A fitted model's guesses for possibly hypothetical materials (not first-principles results)

crystal, space group, system, functional, remark, result
GdTaO3 (gadolinium tantalum oxide), No. 4, -, ML-r²SCAN, -, zero-point vibrational energy 60 meV atom⁻¹
ZnSiS3, No. 61, -, ML-r²SCAN, -, single-crystal elastic constant C13 17 GPa
Ba-Ca-Mg-Pd compound Ba3Ca9Mg8Pd16, No. 12, -, ML-r²SCAN, -, dip reflectivity R_dip 42 %
K(110) on NbN(110) (rock salt structure), -, -, ML-r²SCAN+rVV10, this method failed a lab check, adhesion energy W_ad (capped at twice the metal's surface energy) 0.26 J/m²
Ca-Ni-Ga compound Ca3NiGa3, No. 12, -, ML-r²SCAN, -, negative of the ratio of the real to the imaginary part of the permittivity at 633 nm 0.4
Pd3VS4, P-43m, -, ML-r²SCAN, -, degree of spin polarization of the current -17 %
IrAl31Te8As24, No. 160, -, ML-r²SCAN+rVV10, -, largest local moment 0.39 μ_B
Si2Sn4GeO14, No. 121, -, ML-r²SCAN, -, phonon free energy at 200 K 75 meV atom⁻¹
Y2S3O12, No. 70, -, ML-r²SCAN, -, universal anisotropy index A^U 1.7
Ca3MgGa3, C2/m, -, ML-r²SCAN, -, DOS at the Fermi level 0.67 per eV per atom
BiAsO4, No. 11, carbon-on-bismuth substitution, ML-HSE06, further charges may be stable, (0/-1) thermodynamic transition level below the conduction band edge 2.5 eV
C18H18OSi, No. 4, -, ML-r²SCAN, -, polaronic hole mass 8 mₑ